Predictions of a model fitted to DFT for possibly hypothetical materials.

| Formula | Method | Remark | Electron barrier [eV] |
|---|---|---|---|
| amorphous Y0.7Nb0.3O1.8 on monolayer WS2 | ML-r2SCAN with hybrid band edges | a learned potential made the glass; this method failed a lab check | 2.1 |
| 4H-SiC/a-Ga₂Ge₂O₇ interface | ML-r2SCAN with hybrid band edges | a learned potential made the glass; this method failed a lab check | -0.5 |
| monolayer molybdenum disulfide/a-Si₀.₇Ba₀.₃O₁.₀₃N₀.₄₄ interface | ML-r2SCAN with hybrid band edges | a learned potential made the glass; this method failed a lab check | 2.9 |
| 4H-SiC/a-Er₂Mg₂O₅ interface | ML-r2SCAN with hybrid band edges | a learned potential made the glass; this method failed a lab check; 4f levels left out | -0.1 |
| SiGe/a-Si₀.₈Hf₀.₂O₁.₄₅N₀.₃₆ interface | ML-r2SCAN with hybrid band edges | a learned potential made the glass; this method failed a lab check | 2.8 |
| silicon/a-Ti₀.₈Sm₀.₂O₁.₉ interface | ML-r2SCAN with hybrid band edges | a learned potential made the glass; this method failed a lab check; 4f levels left out | 0.3 |
| InAlAs₂/a-P₂Zr₂O₉ interface | ML-r2SCAN with hybrid band edges | a learned potential made the glass; this method failed a lab check | 2.2 |
| gallium nitride/a-Nd₀.₈Al₀.₂O₁.₅ interface | ML-r2SCAN with hybrid band edges | a learned potential made the glass; this method failed a lab check; 4f levels left out | 1.6 |
| InGaAs₂/a-In₀.₈Mg₀.₂O₁.₄ interface | ML-r2SCAN with hybrid band edges | a learned potential made the glass; this method failed a lab check | -0.2 |
| gallium nitride/a-ErTaO₄ interface | ML-r2SCAN with hybrid band edges | a learned potential made the glass; this method failed a lab check; 4f levels left out | 1.6 |
| gallium nitride/a-Mg₀.₆Hf₀.₄O₁.₄ interface | ML-r2SCAN with hybrid band edges | a learned potential made the glass; this method failed a lab check | 1.6 |
| amorphous Sc1O1.09N0.27 on GaAs | ML-r2SCAN with hybrid band edges | a learned potential made the glass; this method failed a lab check | 1.6 |
| silicon/a-Er₂Ti₂O₇ interface | ML-r2SCAN with hybrid band edges | a learned potential made the glass; this method failed a lab check; 4f levels left out | 0.8 |
| 4H-SiC/a-Nb₀.₆Ti₀.₄O₁.₄N₀.₆ interface | ML-r2SCAN with hybrid band edges | a learned potential made the glass; this method failed a lab check | -0.8 |
| gallium nitride/a-Ta₂O₅ interface | ML-r2SCAN with hybrid band edges | a learned potential made the glass; this method failed a lab check | 1.3 |
| gallium nitride/a-Hf₀.₉Tm₀.₁O₁.₉₅ interface | ML-r2SCAN with hybrid band edges | a learned potential made the glass; this method failed a lab check; 4f levels left out | 1.9 |